# Machine-learning estimates for materials that may not exist (not calculations)

## cubic CoWAs (space group F-43m), V<sub>As</sub> center
ML-DD-RSH-CAM results
remark: further charges may be stable
(1+/0) donor level above the valence band: 0.73 eV

## tetragonal GeTiTe<sub>2</sub> (space group I-42d), Ge<sub>i</sub> center
ML-HSE results
remark: further charges may be stable
(1+/0) donor level above the valence band: 0.50 eV

## cubic GaAs (gallium(III) arsenide) (space group F-43m), Si<sub>Ga</sub> center
ML-HSE results
remark: further charges may be stable
(1+/0) donor level above the valence band: 1.37 eV

## majindeite (Mo<sub>3</sub>Mg<sub>2</sub>O<sub>8</sub>), vanadium replacing Mg
ML-HSE results
remark: further charges may be stable
(1+/0) donor level above the valence band: 2.02 eV

## monoclinic AuAsO<sub>4</sub> (space group C2/c), C<sub>O</sub> center
ML-r²SCAN with HSE06 band edges results
remark: further charges may be stable
(1+/0) donor level above the valence band: 1.47 eV

## rhombohedral SrK<sub>4</sub>As<sub>2</sub> (space group R-3m), K<sub>Sr</sub> center
ML-HSE results
remark: further charges may be stable
(1+/0) donor level above the valence band: 0.20 eV

## SrGe2P2 (space group P42mc), S on P's site
ML-DD-RSH-CAM results
remark: further charges may be stable
(1+/0) donor level above the valence band: 1.15 eV

## tetragonal SnTiO<sub>4</sub> (space group I4<sub>1</sub>md), H<sub>i</sub> center
ML-r²SCAN with HSE06 band edges results
remark: further charges may be stable
(1+/0) donor level above the valence band: 3.19 eV

## C20H14BN (space group P21), N vacancy
ML-r²SCAN with HSE06 band edges results
remark: further charges may be stable
(1+/0) donor level above the valence band: 0.38 eV

## monoclinic Li<sub>3</sub>SbO<sub>4</sub> (lithium orthoantimonate) (space group P2/c), N<sub>O</sub> center
ML-r²SCAN with HSE06 band edges results
remark: further charges may be stable
(1+/0) donor level above the valence band: 1.14 eV

## C7H8N2O3S (space group P-1), Nb on N's site
ML-HSE results
remark: further charges may be stable
(1+/0) donor level above the valence band: 1.78 eV

## H2BPO5 (space group P1), interstitial O
ML-r²SCAN with HSE06 band edges results
remark: further charges may be stable
(1+/0) donor level above the valence band: 1.81 eV

## orthorhombic YScO<sub>3</sub> (yttrium scandate) (space group Ibca), Zr<sub>Y</sub> center
ML-HSE results
remark: further charges may be stable
(1+/0) donor level above the valence band: 4.92 eV

## orthorhombic ordered Mg<sub>0.25</sub>Zn<sub>0.75</sub>O (space group Pmn2<sub>1</sub>), H<sub>i</sub> center
ML-r²SCAN with HSE06 band edges results
remark: further charges may be stable
(1+/0) donor level above the valence band: 3.16 eV

## monoclinic CuGdKO<sub>3</sub> (space group C2/m), Mg<sub>Cu</sub> center
ML-DD-RSH-CAM results
remark: further charges may be stable
(1+/0) donor level above the valence band: 2.32 eV

## BaTaF7 (space group Pa-3), La on Ba's site
ML-r²SCAN with HSE06 band edges results
remark: further charges may be stable
(1+/0) donor level above the valence band: 6.75 eV